Estimates, from a fitted model

Columns: ML-estimated elastic constant C11 [GPa]; ML-estimated heat conductivity [W m⁻¹ K⁻¹]
Cd1 Nd2 Pt2 = 133 16.4
Mn1 O4 Sc2 = 234 7.3
Fe0.4Cl0.6 = 56 1.87
Cl9 Cs3 P2 = 20.9 0.51
Zr0.6Ti0.4C0.94 = 469 33.2
Br1 F1 Zn1 = 75 1.93
Ho1 Ni4 Zn1 (F-43m, No. 216) = 203 26.1
Al0.3Sc0.7N = 395 9.0
LuB2Ir2C = 344 21.1
Mg2 Sn1 Te3 = 71 0.86
Zn0.01Fe0.99CO3 = 226 4.21